Surrogate-model predictions

Task: estimate the ML-estimated HSE06 result for substitutional Si on the O site as a nearest neighbour of one Ga atom in place of a host Zr atom in monoclinic ZrO2 [P21/c].
Answer: binding energy (attraction positive) for Ga_Zr(-1) + Si_O(+2) → Ga_Zr–Si_O(+1) 2.55 eV